A fitted model's guesses for real and hypothetical materials (not first-principles results):

Task: estimate the ML-OFR2 result for SrZr₂TiN₄ (P4/mmm, no. 123).
Answer: magnetic moment 0.000 μ_B/atom

Q: What does ML-r²SCAN give for Ta₈CrGeAu₂ (F4̄3m, no. 216)?
A: The Ranganathan–Ostoja-Starzewski anisotropy index is 0.181.

Task: estimate the ML-r2SCAN+rVV10 result for In₈SbTe₁₀As (Pmmm, no. 47).
Answer: atomization energy per atom with SOC 2.71 eV/atom

Q: What does ML-r2SCAN shifted to the HSE06 gap give for KCa₁₂Si₄O₁₈(SO₄)₂I (R3̄m, no. 166)?
A: The νd is 53.7.

Task: estimate the ML-r²SCAN result for MnHfS3 (Cmcm) (at 300 K).
Answer: percentage of κ_lat carried by phonon coherences 10.3

Q: What does ML-r²SCAN give for Rh₄CrSc₇ (P3̄m1, no. 164)?
A: The CIE L* is 73.3.

Q: What does ML-r²SCAN give for ZnRh₂O₆ (P4₂/mnm, no. 136)?
A: The rms electron group velocity at EF is 1.37 ×10⁵ m/s.

Task: estimate the ML-r2SCAN shifted to the HSE06 gap result for Mg4As2O9 (P-1).
Answer: refractive index at a wavelength of 589 nm 1.72